At the ML-DFT (r2SCAN) level, monoclinic NiRhAs<sub>6</sub> [C2/m] shows a magnetisation μ<sub>0M</sub> of 0.03 T.